Estimates, from a fitted model

At ambient conditions the ML-estimated formation enthalpy per atom of AmBrSe [P4/nmm, No. 129] is -2.2 eV per atom.